Cs2Pu2MnPb2Cl14 (space group P-1, triclinic) | ML-r²SCAN+U+rVV10 | heat of formation -1.98 eV/atom
a-Al0.65Mg0.3K0.05O0.4N0.6 | ML-r²SCAN+rVV10 (remark: a learned potential made the glass) | formation energy per atom (E_form) -1.93 eV/atom
Rh host with Te solute at T = 800 K | ML-DFT (r2SCAN) | grain-boundary segregation free energy ΔG_seg -0.90 eV
amorphous SiO2/HfO2 with an oxide layer of 75% Ce and 25% Ga | ML-DFT (r2SCAN) (remark: a learned potential made the glass; this method failed a lab check; the HfO2 is largely crystalline) | threshold voltage shift -0.407 V
Fe2CO5 (space group Cmcm, orthorhombic) | ML-HSE06, on the structure from r²SCAN+U | electronic contribution to the dielectric constant 4.23
amorphous Zr67Sb33 oxide | ML-DFT (r2SCAN) (remark: a learned potential made the glass) | predicted E_g (with band tails) 3.31 eV
Pd21Pb2P6 (space group Fm-3m, cubic) | ML-DFT (r2SCAN) | Drude plasma frequency 3.05 eV
amorphous Ga17Te75Se8 | ML-r²SCAN with HSE06's shift (remark: a learned potential made the glass; this method failed a lab check) | predicted Tauc gap 0.64 eV
SrCaLa4Se8 (space group C2/c, monoclinic) | ML-hybrid DFT (HSE06) | predicted band-gap energy 2.49 eV
Y6MnCuTeAs3 (space group P1, triclinic) | ML-r²SCAN+rVV10 | heat of formation -1.17 eV/atom
Ca2InRh3O8 (space group R3m), Mg on In's site | ML-r²SCAN with HSE06 band edges (remark: further charges may be stable) | charge-state transition level (0/−) referenced to the VBM 0.67 eV
amorphous 95.8GeO2·4.2Sc2O3 | ML-DFT (r2SCAN) (remark: a learned potential made the glass) | static dielectric constant 6.43
amorphous Si61N39 oxynitride with 60% N | ML-DFT (r2SCAN) (remark: a learned potential made the glass) | static dielectric constant 8.9
FeH22C20S5N9 (space group P-1, triclinic) | ML-DFT (r2SCAN) | mean linear CTE at 300 K 24.9 10⁻⁶/K
TlPoF5(011) slab (space group Pnma, orthorhombic) | ML-r²SCAN+rVV10 | ionization energy 7.27 eV
CaAg3F12 (space group R-3c, rhombohedral) | ML-DFT (r2SCAN) | predicted band-gap energy 0.00 eV